Estimates, from a fitted model

ML-estimated energy gap [electron-volts]
ZnBa2Si2S6O: 4.24
VCuGaSb2Se8: 0.89
K3SPO3: 4.75
Cs2AgSbF6: 3.86
CrSF: 1.78
AlLaS2: 1.90
Nd5V3SO18: 3.37
KIn0.84Sb0.16Se2: 2.25
MgAg0.03Cu1.97SnS4 (I-4): 1.65
Ni2NF: 2.40
La2Mn0.1Sc0.9TaO7: 3.18
K4PPd2I3Br8: 1.61
SmCeB2S8 (I-4m2): 2.26
KI0.1Cl0.9: 7.53
CsAsS2: 2.63
Cu2BaGeO4 (P3_121): 2.49
Mg0.9Be0.1S: 5.04
Ge0.11TePb0.89: 0.29
GaLuO3: 4.55
Cs0.9Li1.1Te: 3.07
Zn0.57In0.7P0.43S0.3: 1.21
CuGeS2 (I-42d): 1.94
Ba0.75Sr0.25Cd2P2: 1.33
V15Rb3Se17: 0.50
Cr2LaNaO5: 2.52
GaHg2SbCl4: 2.68
Fe0.4Ca0.18Cd0.12Sr0.3MoO4: 1.97
GdTa0.92Nb0.08O4: 5.13
Sr0.08Ca0.92F2: 11.13
Cu2HgGe0.85Sn0.15S4: 1.32
Sr5Ta3.3Nb0.7O15: 4.21
BiLaTeSO: 0.38